Estimates for ideal, clean interfaces

tetragonal Ta<sub>5</sub>Si<sub>3</sub>(110) covered by orthorhombic ZrGe(001) by surrogate r²SCAN+rVV10 => work of separation 3.84 J/m²
orthorhombic KCuO<sub>2</sub>(010) covered by rhombohedral Ti<sub>5</sub>Al<sub>2</sub>C<sub>3</sub>(0001) by surrogate r²SCAN+rVV10 (remark: this method failed a lab check: work of separation) => work of separation 0.45 J/m²
cubic ScB<sub>12</sub>(111) covered by tetragonal CuAu(101) by surrogate r²SCAN+rVV10 => work of separation 3.2 J/m²
tetragonal PdSe(001) covered by cubic YSe(100) by surrogate r²SCAN+rVV10 (remark: this method failed a lab check: work of separation) => work of separation 2.37 J/m²
P6222 NbSi2(10-10) on Fddd Ag2SO4(011) by surrogate r²SCAN+rVV10 (remark: this method failed a lab check: work of separation) => work of separation 2.07 J/m²
Pm-3m TiRu(111) on Fd-3m Si(111) by surrogate r²SCAN+rVV10 (remark: this method failed a lab check: work of separation) => work of separation 4.5 J/m²
rhombohedral Bi<sub>2</sub>Te<sub>3</sub>(0001) covered by cubic TbMg(100) by surrogate r²SCAN+rVV10 (remark: this method failed a lab check: work of separation) => work of separation 2.49 J/m²
tetragonal BaTiO<sub>3</sub>(210) covered by rhombohedral RbErS<sub>2</sub>(10-14) by surrogate r²SCAN+rVV10 => work of separation 1.43 J/m²
hexagonal LaCu<sub>2</sub>(10-10) covered by trigonal NiTe<sub>2</sub>(0001) by surrogate r²SCAN+rVV10 => work of separation 1.87 J/m²
Nb<sub>2</sub>C(01−11) (anti-CdI2 type)/Cd(0001) interface by surrogate r²SCAN+rVV10 (remark: this method has passed no lab check, and failed one on pairs that react) => work of separation 2.08 J/m²
orthorhombic Sr<sub>2</sub>Si(001) covered by cubic TiRe(100) by surrogate r²SCAN+rVV10 (remark: this method failed a lab check: work of separation) => work of separation 2.67 J/m²
rhombohedral RbHoSe<sub>2</sub>(10-14) covered by cubic Na<sub>2</sub>S(110) by surrogate r²SCAN+rVV10 => work of separation 0.6 J/m²
Pm-3m FeNi3(111) on Pmmn Cu3Al(100) by surrogate r²SCAN+rVV10 => work of separation 4.34 J/m²
orthorhombic BiNbO<sub>4</sub>(010) covered by orthorhombic Zn<sub>2</sub>PN<sub>3</sub>(100) by surrogate r²SCAN+rVV10 => work of separation 0.88 J/m²
hexagonal CaIn<sub>2</sub>P<sub>2</sub>(10-10) covered by cubic AlAs(110) by surrogate r²SCAN+rVV10 => work of separation 0.94 J/m²
trigonal GeO<sub>2</sub>(10-10) covered by tetragonal Pt<sub>3</sub>Ge(101) by surrogate r²SCAN+rVV10 (remark: this method failed a lab check: work of separation) => work of separation 2.28 J/m²
Fm-3m Ag(110) on P42/mnm CoF2(101) by surrogate r²SCAN+rVV10 (remark: this method failed a lab check: work of separation) => work of separation 0.75 J/m²
HfO<sub>2</sub>(100) [Pca2<sub>1</sub>] covered by rhombohedral PdCoO<sub>2</sub>(0001) by surrogate r²SCAN+rVV10 (remark: this method failed a lab check: work of separation) => work of separation 2.24 J/m²
cubic TbHg(111) covered by trigonal IrGe<sub>4</sub>(0001) by surrogate r²SCAN+rVV10 => work of separation 2.87 J/m²
rhombohedral CuCrO<sub>2</sub>(11-20) covered by trigonal IrGe<sub>4</sub>(10-11) by surrogate r²SCAN+rVV10 (remark: this method failed a lab check: work of separation) => work of separation 1.41 J/m²
cubic NdPt<sub>2</sub>(111) covered by cubic HoS(100) by surrogate r²SCAN+rVV10 => work of separation 1.99 J/m²
tetragonal W<sub>2</sub>B(001) covered by tetragonal TiSb<sub>2</sub>(101) by surrogate r²SCAN+rVV10 => work of separation 3.67 J/m²
Sb(0001) on Ca-ended CaTiO3(010) (orthorhombic perovskite structure) by surrogate r²SCAN+rVV10 (remark: this method failed a lab check: a work of adhesion's change between two substrates) => work of separation 0.4 J/m²
cubic ScPt(110) covered by cubic LaNi<sub>2</sub>(100) by surrogate r²SCAN+rVV10 => work of separation 2.48 J/m²
cubic K<sub>3</sub>AuO(110) covered by cubic TiW(110) [bcc (110)] by surrogate r²SCAN+rVV10 (remark: this method failed a lab check: work of separation) => work of separation 1.45 J/m²
cubic Ge(100) covered by orthorhombic Bi<sub>2</sub>SiO<sub>5</sub>(110) by surrogate r²SCAN+rVV10 => work of separation 1.11 J/m²
P6222 NbGe2(10-10) on Pnma LaLuO3(100) by surrogate r²SCAN+rVV10 (remark: this method failed a lab check: work of separation) => work of separation 1.6 J/m²
tetragonal CuInTe<sub>2</sub>(001) covered by tetragonal Sr<sub>2</sub>TiO<sub>4</sub>(001) by surrogate r²SCAN+rVV10 => work of separation 0.4 J/m²
hexagonal CrSb(0001) covered by cubic CoSi(100) by surrogate r²SCAN+rVV10 => work of separation 2.91 J/m²
cubic ZnTe(111)B covered by cubic Li<sub>2</sub>O(111) by surrogate r²SCAN+rVV10 => work of separation 0.46 J/m²
tetragonal Bi<sub>2</sub>OS<sub>2</sub>(001) covered by hexagonal Pt<sub>2</sub>B(0001) by surrogate r²SCAN+rVV10 (remark: this method failed a lab check: work of separation) => work of separation 1.18 J/m²
rhombohedral MoS<sub>2</sub>(0001) covered by hexagonal Li<sub>3</sub>P(0001) by surrogate r²SCAN+rVV10 => work of separation 0.38 J/m²